ML estimates for real and hypothetical materials (not calculations):

ScCr2Ti3(PO4)6 (P-1) was studied in ML-r²SCAN+U, where its transverse sound speed equals 4.2 km/s.
Pu2Te3 (C2/m) was studied in ML-r²SCAN+rVV10, where its lowest plasmon equals 15 eV.
Nb12GaSn3 (Pmmm) was studied in ML-r²SCAN, where its interband ε2 (2 eV) equals 26.
Ba4GeSb4 (P4_2/nmc) was studied in ML-r²SCAN+rVV10, where its electron mass (along c) equals 1.0 m_e.